Li2CuAs2O7 (space group C2/c), at 300 K; ML-r²SCAN; median group velocity of heat-carrying phonons: 2.4 km/s
FeO6Sc3 (space group Cmc21), 300 K; ML-r2SCAN+U; median group velocity of heat-carrying phonons: 3.9 km/s
germanium carbide (GeC) (space group F-43m), 300 K; ML-r²SCAN; median group velocity of heat-carrying phonons: 4.7 km/s
Cu4F6O (space group P42/nmc), 300 K; ML-r²SCAN; median group velocity of heat-carrying phonons: 2.4 km/s
Ca3Mg3Mn8O47P12 (space group P-1), 300 K; ML-r2SCAN+U; median group velocity of heat-carrying phonons: 3.1 km/s
arsenic sulfoiodide (AsSI) (space group Pnma), 300 K; ML-r2SCAN+rVV10; median group velocity of heat-carrying phonons: 1.6 km/s
GaMnS7Sm3 (space group P63), 300 K; ML-r²SCAN; median group velocity of heat-carrying phonons: 2.4 km/s
AlBaInTe4 (space group P4/nbm), 300 K; ML-r2SCAN+rVV10; median group velocity of heat-carrying phonons: 1.5 km/s
Ca2YBePbF11 (space group P1), at 300 K; ML-r2SCAN+rVV10; median group velocity of heat-carrying phonons: 2.2 km/s
Ba6S3Se2Te (space group C2/m), 300 K; ML-r2SCAN+rVV10; median group velocity of heat-carrying phonons: 1.9 km/s
BeCrCsS3 (space group Cmcm), 300 K; ML-r²SCAN; median group velocity of heat-carrying phonons: 2.6 km/s
Ga4Co2Ni8BiAs3W6 (space group I-42d), at 300 K; ML-r²SCAN; median group velocity of heat-carrying phonons: 2.5 km/s